ML estimates for known or invented materials (not calculations)

[ML-r2SCAN] ScZr3BN3 (Pm-3m): plasma frequency = 4.84 eV
[ML-r2SCAN] Al2V5Fe14Mo3 (I4/mmm): plasma frequency = 2.63 eV
[ML-r2SCAN] Ca3Y2ScSe6 (C2/m): plasma frequency = 3.70 eV
[ML-r2SCAN] SrRhNiGe (P4/nmm): plasma frequency = 3.71 eV
[ML-r2SCAN] Hf3Zr2Mn (Cmmm): plasma frequency = 3.19 eV
[ML-r2SCAN] YFe5Si3 (P4/mmm): plasma frequency = 3.35 eV
[ML-r2SCAN] In3Rh2Zn7 (R-3m): plasma frequency = 4.58 eV
[ML-r2SCAN] ZrRhAg (P-62m): plasma frequency = 3.19 eV
[ML-r2SCAN+rVV10] Y8Ge3Te4S (R-3m): plasma frequency = 3.25 eV
[ML-r2SCAN] Sr6Fe2Ga (Immm): plasma frequency = 1.56 eV
[ML-r2SCAN] Mg15Sc4Al8 (P1): plasma frequency = 2.85 eV
[ML-r2SCAN] PuHf3TiSb5 (C2/m): plasma frequency = 2.43 eV
[ML-r2SCAN+rVV10] CdSb2 (I4_1/amd): plasma frequency = 4.37 eV
[ML-r2SCAN] ZrTa6Nb2Ni18 (Pc): plasma frequency = 2.37 eV
[ML-r2SCAN] Ti5O2P5 (Cm): plasma frequency = 2.21 eV
[ML-r2SCAN] Ni15AlSn4 (P4/mmm): plasma frequency = 1.92 eV
[ML-r2SCAN+U] Ca24Co5ScO36 (P-3): plasma frequency = 0.33 eV
[ML-r2SCAN] SrLaGe4Mo3Ru3 (P3m1): plasma frequency = 2.75 eV
[ML-r2SCAN] ZnNi4Al5 (Pmmm): plasma frequency = 5.87 eV
[ML-r2SCAN] La2ON (C2/c): plasma frequency = 4.91 eV
[ML-r2SCAN] AuSn2Bi (Cmcm): plasma frequency = 5.63 eV
[ML-r2SCAN] Ti8Al3Fe3Co4Cu2 (Im-3m): plasma frequency = 2.35 eV
[ML-r2SCAN] W3P5 (Amm2): plasma frequency = 2.66 eV
[ML-r2SCAN] Gd2Pa2Ga16Co3 (P4/mmm): plasma frequency = 2.94 eV